- VPd2 on AlAs(001): ML-r2SCAN areal energy density of the interface 0.3 J/m2
- Ga31BiAs8P24 (space group R3m, rhombohedral), Pd on the Bi site (PdBi): ML-r2SCAN with HSE06 band edges (remark: further charges may be stable) acceptor ionization energy (0/-1) 0.4 eV
- Co6Cu13Pd2Au (space group P4/mmm, tetragonal): ML-r2SCAN estimated band gap 0.0 eV
- TiCu3P2 (space group R-3m, rhombohedral): ML-r2SCAN+rVV10 heat of formation -0.4 eV atom⁻¹
- Na2TaNbSe4 (space group P-6m2, hexagonal): ML-HSE06 estimated band gap 0.9 eV
- Hf6Zr8ScN5 (space group I-4m2, tetragonal): ML-HSE06 estimated band gap 0.0 eV
- InBi/β-Ga2O3 (100) contact: ML-r2SCAN areal energy density of the interface 0.9 J/m2
- Eu8Ga3AgSn4 (space group Ama2, orthorhombic): ML-r2SCAN bulk modulus B0 38 GPa